Neural-network predictions for known or invented materials (not simulated directly).

Formula, Space group, System, Functional, E_f [eV]
La3Ti4Sn4, Immm, "neutral Sn vacancy, Sn-rich", ML-r²SCAN, 3.32
AgMgInTe3, P-4, "neutral Ag vacancy, Ag-rich", ML-r²SCAN+rVV10, 0.77
rubidium lead titanium oxide Rb₁₆PbTi₁₅O₄₀, Cm, "neutral vacant O site (Va_O), O-rich conditions", ML-r²SCAN+U, 1.13
NaBeB₃O₆, Pna2₁, "neutral vacant B site (Va_B), B-rich conditions", ML-r²SCAN, 9.40
Nb3Br8, P-3m1, "neutral Br vacancy, Br-rich", ML-r²SCAN+rVV10, 3.16
barium yttrium oxide Ba₂Y₂O₅, Ima2, "neutral vacant O site (Va_O), O-rich conditions", ML-r²SCAN, 6.17
LaMn₂GeC, Cmcm, "neutral vacant Mn site (Va_Mn), Mn-rich conditions", ML-r²SCAN, 1.71
Ba-In-Co-Au compound Ba₃In₈Co₄Au₉, Cmc2₁, "neutral vacant Au site (Va_Au), Au-rich conditions", ML-r²SCAN, 0.64
Sc₅GeP₅, C2/m, "neutral vacant P site (Va_P), P-rich conditions", ML-r²SCAN, 2.48
scandium titanium nitride ScTi₄N, C2/c, "neutral vacant N site (Va_N), N-rich conditions", ML-r²SCAN, 4.55
K₄SiO₄, P4₂/n, "neutral vacant O site (Va_O), O-rich conditions", ML-HSE06, 5.56
Ta3Se4, P63/m, "neutral Se vacancy, Se-rich", ML-r²SCAN, 3.51
CaAgBN, P4/nmm, "neutral Ca vacancy, Ca-rich", ML-r²SCAN, 3.14
sodium indium sulfide NaIn₅S₈, Pbcn, "neutral vacant In site (Va_In), In-rich conditions", ML-r²SCAN, 4.30
francium copper bromide FrCu₂Br₃, Cmcm, "neutral vacant Br site (Va_Br), Br-rich conditions", ML-r²SCAN+rVV10, 2.91
Ba-Pt-In compound Ba₂Pt₂In, C2/c, "neutral vacant Ba site (Va_Ba), Ba-rich conditions", ML-r²SCAN, 2.15
calcium cadmium tungsten oxide CaCdW₂O₈, I4̄, "neutral vacant Cd site (Va_Cd), Cd-rich conditions", ML-r²SCAN, 7.12
TiV(PO₄)₃, R3c, "neutral vacant O site (Va_O), O-rich conditions", ML-HSE06, 2.09
cadmium manganese tin oxide CdMnSnO₄, P4₁22, "neutral vacant Mn site (Va_Mn), Mn-rich conditions", ML-r²SCAN+U, 4.50
Sr-Pt-Sc compound Sr₃Pt₂Sc₂, Pbcm, "neutral vacant Sc site (Va_Sc), Sc-rich conditions", ML-r²SCAN, 1.62
platinum rhodium sulfide Pt₃₁RhS₃₂, Immm, "neutral vacant S site (Va_S), S-rich conditions", ML-r²SCAN+rVV10, 3.35
tin antimonide Sn₃Sb₂, R3̄m, "neutral vacant Sn site (Va_Sn), Sn-rich conditions", ML-r²SCAN, 0.65
K₂Ni₂B₁₂O₂₁, C2/c, "neutral vacant O site (Va_O), O-rich conditions", ML-r²SCAN, 6.03
Ti-Ir compound Ti₅Ir₃, P6₃/mcm, "neutral vacant Ir site (Va_Ir), Ir-rich conditions", ML-r²SCAN, 3.55
indium molybdenum tungsten nitride In₃MoW₂N₉, P2/m, "neutral vacant N site (Va_N), N-rich conditions", ML-r²SCAN, 0.65
radium zirconium nitride Ra₅Zr₂N₆, P1̄, "neutral vacant N site (Va_N), N-rich conditions", ML-r²SCAN, 2.56
Cd₂SeS, R3m, "neutral vacant Se site (Va_Se), Se-rich conditions", ML-r²SCAN, 2.70
Sc2Mn3Ru, R-3m, "neutral Mn vacancy, Mn-rich", ML-r²SCAN, 1.94
rubidium barium neptunium oxide Rb₂Ba₂NpO₆, C2/m, "neutral vacant Ba site (Va_Ba), Ba-rich conditions", ML-r²SCAN, 7.68
MgZnTe2, P-4m2, "neutral Zn vacancy, Zn-rich", ML-r²SCAN+rVV10, 3.14
Gd3Ni2Si2N3, I4/mmm, "neutral N vacancy, N-rich", ML-r²SCAN, 3.06
Ca3Sr2Re2O12, P1, "neutral O vacancy, O-rich", ML-r²SCAN, 3.47